ML-r2SCAN+rVV10 predicts that the praseodymium copper sulfide Pr4CuS3 in I4/mmm, tetragonal has a G of 40.8 GPa.
ML-DFT-r2SCAN predicts that the barium tin niobium oxide BaSnNb2O8 in P21/m, monoclinic (remark: without LO-TO splitting) has an ω_max(Γ) of 869 cm-1.
ML-DFT-r2SCAN gives La2RhIr intermetallic in Amm2, orthorhombic a bulk modulus of 86 GPa.
ML-r2SCAN+rVV10 gives amorphous Si95Al5 oxynitride with 39% N (remark: a learned potential made the glass) a modulus of elasticity of 140 GPa.
ML-DFT-r2SCAN gives AcIn(PO4)2 in C2/c an effective mass (holes) of 3.4 m₀.
ML-DFT-HSE06 gives As on S's site in AgMg2GaS4 in I-42m (remark: further charges may be stable) a (0/1-) thermodynamic transition level above the valence band edge of 1.65 eV.
ML-r2SCAN, quasi-harmonic to first order predicts that Ba5As3 in Pnma has a mean linear thermal expansion coefficient at 300 K from r2SCAN of 17.0 ppm/°C.
ML-DFT-r2SCAN gives a dilute Ge solute in Ru in P63/mmc a solution energy relative to the elemental solute of 0.22 eV.
ML-r2SCAN+rVV10 with HSE06 band edges predicts that N_S in germanium monosulfide (GeS) in Pnma, orthorhombic (under the most favorable growth conditions for the defect) (remark: further charges may be stable) has an E_form (EF at midgap) of 1.71 eV.
ML-DFT-r2SCAN predicts that La8Zn2In intermetallic in C2/m, monoclinic has a bulk modulus of 33.9 GPa.
ML-DFT-r2SCAN predicts that Ti2MgNi in P21/m has a bare plasma frequency ωpl of 2.33 eV.
ML-DD-r2SCANH with spin-orbit coupling gives SrSe2S in P21 a predicted band gap Eg of 1.97 eV.